Machine-learning estimates, not calculations

According to estimated HSE06, tin replacing a hafnium atom next to interstitial hydrogen in HfO2 (Pca21) has a pair binding energy at total charge +1 of 0.15 eV.